Surrogate-model predictions

| crystal | theory | interfacial work of separation [J m-2] |
|---|---|---|
| B1 TbTe(100) grown on hexagonal MnBi(10-10) | ML-predicted r2SCAN+rVV10 | 0.9 |
| cubic PrH2(111) grown on face-centered cubic Al(100) | ML-predicted r2SCAN+rVV10 | 1.4 |